Learned estimates of DFT results for known or invented materials:

Calculations on Mg8Zn3Hg2P2O18 in R-3m with ML-r²SCAN yield a minimum lattice thermal conductivity of 1.49 W/(m K).

With ML-r²SCAN, we obtain for La4SnGe2 in I-42d (remark: probably metallic, and in good metals electrons carry most of the heat) a minimum lattice thermal conductivity of 0.449 W/(m K).

Calculations on Pd4PtAg5 in P-1 with ML-r²SCAN (remark: probably metallic, and in good metals electrons carry most of the heat) yield a minimum lattice thermal conductivity of 0.692 W/(m K).

Calculations on Fr3ReO5 in P4bm with ML-r²SCAN yield a minimum lattice thermal conductivity of 0.349 W/(m K).

With ML-r²SCAN, we obtain for ZnPtTeS6 in P4_2nm a minimum lattice thermal conductivity of 0.638 W/(m K).

With ML-r²SCAN+rVV10, we obtain for Sb4O5Br2 in P21/c a minimum lattice thermal conductivity of 0.502 W/(m K).

Calculations on LaDy2Nb3Zn6N12 in P2/m with ML-r²SCAN yield a minimum lattice thermal conductivity of 1.29 W/(m K).

Calculations on Ba6Ni2Sn9Pd in Fmmm with ML-r²SCAN (remark: probably metallic, and in good metals electrons carry most of the heat) yield a minimum lattice thermal conductivity of 0.396 W/(m K).